Surrogate-model predictions

Within estimated r2SCAN+rVV10, PrOBr(001) covered by AlInP2(001) [zincblende (100)] is found to have an ideal work of separation of 0.44 J m-2.
Within estimated r2SCAN+rVV10, Mg(0001) covered by YB4(100) is found to have an ideal work of separation of 1.78 J m-2.
cubic LaAlO3(100) covered by tetragonal YSi2(001) was studied in estimated r2SCAN+rVV10 (remark: this method failed a lab check: work of separation), where its ideal work of separation equals 1.55 J m-2.
Within estimated r2SCAN+rVV10, I-4 Cu2ZnSnS4(001) on Pm-3m SrTiO3(100) is found to have an ideal work of separation of 1.16 J m-2.
BaS3(001) covered by K2PtCl4(001) was studied in estimated r2SCAN+rVV10, where its ideal work of separation equals 0.22 J m-2.
Within estimated r2SCAN+rVV10, TiAl(101)/VB(101) (CrB type) (remark: this method has passed no lab check, and failed one on pairs that react) is found to have an ideal work of separation of 4 J m-2.
Within estimated r2SCAN+rVV10, Fm-3m CeO2(110) on Pnma YScO3(100) is found to have an ideal work of separation of 1.56 J m-2.
Within estimated r2SCAN+rVV10, BaMg2Sb2(0001) covered by AlPO4(0001) is found to have an ideal work of separation of 1.74 J m-2.
Within estimated r2SCAN+rVV10, Pnma NiSi(011) on Fm-3m Ir(111) is found to have an ideal work of separation of 4.31 J m-2.
Within estimated r2SCAN+rVV10, LiTa3O8(110) covered by PtSi(100) (remark: this method failed a lab check: work of separation) is found to have an ideal work of separation of 0.76 J m-2.
KLaS2(10-11) covered by Cs(110) was studied in estimated r2SCAN+rVV10 (remark: this method failed a lab check: work of separation), where its ideal work of separation equals 0.35 J m-2.
Cmcm Pd3S(001) on P63/mmc Ti2GaN(0001) was studied in estimated r2SCAN+rVV10, where its ideal work of separation equals 4.54 J m-2.
Re(0001) on RhSi(110) (FeSi structure) was studied in estimated r2SCAN+rVV10 (remark: this method has passed no lab check, and failed one on pairs that react), where its ideal work of separation equals 3.81 J m-2.
Pm-3m SrTl(100) on Fd-3m Si(111) was studied in estimated r2SCAN+rVV10 (remark: this method failed a lab check: work of separation), where its ideal work of separation equals 2.43 J m-2.
Within estimated r2SCAN+rVV10, Rh(111)/VN(110) (rock salt type) (remark: this method has passed no lab check, and failed one on pairs that react) is found to have an ideal work of separation of 4.14 J m-2.
Fe3Al2Si4(010) covered by CuS(0001) was studied in estimated r2SCAN+rVV10, where its ideal work of separation equals 2.48 J m-2.
Within estimated r2SCAN+rVV10, NaScO2(0001) covered by AgCu2PS4(010) is found to have an ideal work of separation of 0.43 J m-2.
NiS(10-11) covered by In(101) was studied in estimated r2SCAN+rVV10, where its ideal work of separation equals 1.37 J m-2.
Pm-3m YPt3(100) on I-42d MgGeP2(001) was studied in estimated r2SCAN+rVV10 (remark: this method failed a lab check: work of separation), where its ideal work of separation equals 3.68 J m-2.
Pd2Si(10-10) covered by Zr2Si(101) was studied in estimated r2SCAN+rVV10, where its ideal work of separation equals 3.76 J m-2.
CaNb2O6(010) covered by RbSmO2(10-14) was studied in estimated r2SCAN+rVV10, where its ideal work of separation equals 0.97 J m-2.
Within estimated r2SCAN+rVV10, CsF(100) covered by V3B2(100) (remark: this method failed a lab check: work of separation) is found to have an ideal work of separation of 0.87 J m-2.
MgH2(101) covered by body-centered cubic W(100) was studied in estimated r2SCAN+rVV10 (remark: this method failed a lab check: work of separation), where its ideal work of separation equals 2.73 J m-2.
Within estimated r2SCAN+rVV10, NaErS2(10-14) covered by ZnAl2O4(110) is found to have an ideal work of separation of 1.04 J m-2.
Within estimated r2SCAN+rVV10, Fm-3m Na2Se(111) on Fd-3m ZnGa2O4(100) is found to have an ideal work of separation of 0.93 J m-2.
Sr3BiN(110) covered by Rb2Te(111) was studied in estimated r2SCAN+rVV10, where its ideal work of separation equals 0.38 J m-2.
Within estimated r2SCAN+rVV10, I4/m Hf5Te4(100) on Pnma Cr3C2(001) is found to have an ideal work of separation of 1.94 J m-2.
hexagonal ZnS(0001)A covered by CoSi2(111) was studied in estimated r2SCAN+rVV10 (remark: this method failed a lab check: work of separation), where its ideal work of separation equals 1.32 J m-2.
Within estimated r2SCAN+rVV10, Ir(001)/Ti-terminated Ti2AlC(0001) (211 MAX type) (remark: this method has passed no lab check, and failed one on pairs that react) is found to have an ideal work of separation of 6.98 J m-2.
AgAlO2(10-10) covered by ilmenite-type CaSnO3(01-12) was studied in estimated r2SCAN+rVV10, where its ideal work of separation equals 0.75 J m-2.
Within estimated r2SCAN+rVV10, V5Si3(101) covered by ZrMo2(111) is found to have an ideal work of separation of 5.31 J m-2.
Within estimated r2SCAN+rVV10, BeO(0001)A covered by GaS(0001) is found to have an ideal work of separation of 0.3 J m-2.